Rough figures, taken from calculations and perturbed at random

Formula, Space group, Case, Theory, Remark, Result
wurtzite AlN, P63mc, Ga on Al's site next to Zr on Al's site, approximate HSE06, -, "pair binding energy (Ga(Al)^{0} + Zr(Al)^{+} -> (Ga(Al)-Zr(Al))^{+}, positive if bound) -0.14 eV"
ferroelectric orthorhombic HfO2, -, Mg-N pair (Mg(Hf)–N(O)), approximate HSE06, -, "pair binding energy (Mg(Hf)^{-} + N(O)^{3+} -> (Mg(Hf)-N(O))^{2+}, positive if bound) 3.73 eV"
3C-SiC, F-43m, O on C's site next to interstitial H, approximate HSE06, -, "pair binding energy (neutral pair from neutral constituents, positive if bound) 2.57 eV"
alpha-Al2O3, "R-3c, no. 167", Cl-vacancy pair (Cl(O)–V(O)), approximate HSE06, the host may rearrange around Cl_O–v_O(-1); the host may rearrange around Cl_O–v_O(-2); a lower state of Cl_O–v_O(-2) may be missing, (-/2-) CTL above the VBM 8.33 eV
diamond cubic Si, "Fd-3m, no. 227", As-Se pair (As(Si)–Se(Si)), approximate HSE06, -, "pair binding energy (n-type limit, EF = Ec, positive if bound) 0.84 eV"
β-Ga2O3, "C2/m, no. 12", "vacancy-mediated Ca diffusion on the Ga sublattice, net charge -4", approximate r²SCAN, "The guest and the vacancy have formal charges of one sign, so they may repel, and be kept together only by the definition; In r2SCAN a form with the empty site further from the guest, or the host further rearranged, lies up to 0.5 eV below the lowest compact form; The r2SCAN search in 90 sites also met a path whose top is at only about 1.8 eV", migration energy (Em) parallel to [0 1 0] 2.28 eV
hexagonal GaN, -, Mn-Si pair (Mn(Ga)–Si(Ga)), approximate HSE06, -, "pair binding energy (Mn(Ga)^{+} + Si(Ga)^{+} -> (Mn(Ga)-Si(Ga))^{2+}, positive if bound) -0.16 eV"